Estimates from a network trained on simulations for known or invented materials.

At the ML-r2SCAN+rVV10 level, a-Ta0.72Zr0.11Si0.1Ti0.07O2.36 (remark: a learned potential made the glass) shows a density of 6.62 g/cm³. According to ML-r2SCAN+rVV10, amorphous Si95Bi5 oxynitride with 46% N (remark: a learned potential made the glass) has a density of 2.99 g/cm³. At the ML-DFT-r2SCAN level, Mo0.63B0.37 metallic glass (remark: a learned potential made the glass) shows a density of 8.75 g/cm³. According to ML-r2SCAN+rVV10, a-Te0.81Ti0.19 (remark: a learned potential made the glass) has a density of 5.38 g/cm³. According to ML-DFT-r2SCAN, Co0.61Y0.23Si0.09B0.07 metallic glass (remark: a learned potential made the glass) has a density of 6.62 g/cm³. According to ML-r2SCAN+rVV10, amorphous Si51Sr30Al19 oxynitride with 60% N (remark: a learned potential made the glass) has a density of 3.50 g/cm³. According to ML-r2SCAN+rVV10, a-YLaOx (Y:La = 87:13) (remark: a learned potential made the glass) has a density of 5.24 g/cm³. At the ML-r2SCAN+rVV10 level, a-Se0.76In0.19Sr0.05 (remark: a learned potential made the glass) shows a density of 4.93 g/cm³. According to ML-r2SCAN+rVV10, a-Te0.48Se0.27Ga0.16Sb0.09 (remark: a learned potential made the glass) has a density of 5.36 g/cm³. According to ML-r2SCAN+rVV10, amorphous Ti73Ge17Ta10 oxide (remark: a learned potential made the glass) has a density of 4.45 g/cm³. At the ML-r2SCAN+rVV10 level, amorphous silicon yttrium lanthanum oxynitride (Si0.47Y0.44La0.09O0.998N0.491) (remark: a learned potential made the glass) shows a density of 4.35 g/cm³. According to ML-r2SCAN+rVV10, amorphous Zr55Nb29Hf16 oxide (remark: a learned potential made the glass) has a density of 5.86 g/cm³.